# Surrogate-model predictions for possibly hypothetical materials (not calculations)

We ran ML-r2SCAN meta-GGA on a-BN:H (40 at.% B, 47 at.% N and 13 at.% H, mass density 2.411 g cm⁻³) (remark: a learned potential made the glass) and found that its εs is 6.4.
When amorphous Si79Zr16B5 oxynitride with 48% N is calculated with ML-r2SCAN meta-GGA (remark: a learned potential made the glass), the εs is 8.
We ran ML-r2SCAN meta-GGA on a-In₂₀.₉Ga₁₁.₇Zn₉.₂O₅₈.₂ (remark: a learned potential made the glass) and found that its εs is 14.
When a-AlTeSe (atomic ratio Al:Te:Se = 25:13:62) is calculated with ML-r2SCAN meta-GGA (remark: a learned potential made the glass), the εs is 12.